Surrogate-model predictions for materials that may not exist (not first-principles results).

1. Mn$_{2}$Au$_{2}$BiGe (space group P$\bar{6}$m2, hexagonal): ML-r²SCAN+rVV10 cohesive energy per atom with spin-orbit coupling (SOC) 3.5 eV per atom